Machine-learning estimates (not calculations):

We ran an ML model of the study of adsorption in HSE06 (starting from r2SCAN's structures) on a Cu2GePd(102) slab (P4/mmm) and found that its adsorption energy of OH by HSE06 is 0.1 eV.